Surrogate-model predictions

compound, functional, remark, result
hexagonal CdS(101̄0)/orthorhombic SrY₂O₄(100), ML-r2SCAN+rVV10, -, interface separation energy 0.7 J m⁻²
cubic ZrW₂(110)/cubic KCl(110), ML-r2SCAN+rVV10, this method failed a lab check: work of separation, interface separation energy 0.8 J m⁻²
cubic Al(100)/cubic GaAs(110), ML-r2SCAN+rVV10, this method failed a lab check: work of separation, interface separation energy 1.1 J m⁻²
hexagonal WN(101̄0)/hexagonal InGaO₃(0001), ML-r2SCAN+rVV10, this method failed a lab check: work of separation, interface separation energy 1 J m⁻²
cubic LuMg(100)/tetragonal Zr₂Ni(110), ML-r2SCAN+rVV10, -, interface separation energy 3 J m⁻²
hexagonal MoP(101̄1)/tetragonal TaRu(110), ML-r2SCAN+rVV10, -, interface separation energy 4.7 J m⁻²
cubic Al(111)/InSe(0001) (P6̄m2), ML-r2SCAN+rVV10, this method failed a lab check: work of separation, interface separation energy 0.4 J m⁻²
cubic BaSnO₃(110)/monoclinic TiS₃(101̄), ML-r2SCAN+rVV10, -, interface separation energy 0.8 J m⁻²
TaN(112̄0) (P6̄m2)/cubic Co₂MnSi(111), ML-r2SCAN+rVV10, -, interface separation energy 3.8 J m⁻²
cubic Co₂MnGe(110)/tetragonal Si₃Ge(112) [diamond structure (110)], ML-r2SCAN+rVV10, this method failed a lab check: work of separation, interface separation energy 3.3 J m⁻²
rhombohedral Ba₂PCl(0001)/trigonal SnSe₂(0001), ML-r2SCAN+rVV10, -, interface separation energy 0.2 J m⁻²
cubic Ni(111)/TiSi₂(001) (Cmcm), ML-r2SCAN+rVV10, -, interface separation energy 4.2 J m⁻²
cubic Cr(110)/rhombohedral CuFeO₂(011̄2), ML-r2SCAN+rVV10, this method failed a lab check: work of separation, interface separation energy 2.2 J m⁻²
cubic ThGe(100)/hexagonal NiAs(101̄0), ML-r2SCAN+rVV10, -, interface separation energy 1.7 J m⁻²
cubic ScNi₂(111)/tetragonal Fe₂B(101), ML-r2SCAN+rVV10, -, interface separation energy 3.9 J m⁻²
trigonal SiO₂(011̄1)/tetragonal Si₃Ge(112) [diamond structure (110)], ML-r2SCAN+rVV10, -, interface separation energy 1.9 J m⁻²
Pm-3m CoGa(110) on Pnma LaInO3(001), ML-r2SCAN+rVV10, this method failed a lab check: work of separation, interface separation energy 1.7 J m⁻²
tetragonal Mn₂Au(110)/orthorhombic GeS(100), ML-r2SCAN+rVV10, this method failed a lab check: work of separation, interface separation energy 1.1 J m⁻²
FeB-structured TiB(210)–Cd(0001) interface, ML-r2SCAN+rVV10, "this method has passed no lab check, and failed one on pairs that react", work of interfacial separation per unit area 2 J m⁻²
P-3m1 Zr5Te6(11-20) on I222 Ag2BaSnS4(001), ML-r2SCAN+rVV10, this method failed a lab check: work of separation, interface separation energy 1.7 J m⁻²
hexagonal Os(0001)/tetragonal CuAl₂(110), ML-r2SCAN+rVV10, -, interface separation energy 4.9 J m⁻²
hexagonal Ta₂GaC(0001)/orthorhombic SrSn(001), ML-r2SCAN+rVV10, -, interface separation energy 2.1 J m⁻²
cubic Nb(110)/cubic Ag(111), ML-r2SCAN+rVV10, -, interface separation energy 2.9 J m⁻²
rhombohedral HgIn(101̄4)/orthorhombic BeSiN₂(100), ML-r2SCAN+rVV10, this method failed a lab check: work of separation, interface separation energy 1.4 J m⁻²